Surrogate-model predictions

4H-SiC, bismuth at the carbon position adjacent to scandium at the silicon position / estimated HSE06 (remark: shallow levels aren't counted) / trap depth E_c − E_t (0/−2): 0.1 eV
monoclinic HfO2 (space group P21/c), In on Hf's site next to interstitial N / ML-estimated HSE06 / E_b (energy cost of separating the pair) for Fermi level at the host's own trapped hole's level: 0.65 eV
m-ZrO2, beryllium at the zirconium position adjacent to the oxygen vacancy / surrogate HSE06 / E_b (energy cost of separating the pair) for (Be_Zr–V_O)[+2] formed from Be_Zr[0] + V_O[+2]: 1.55 eV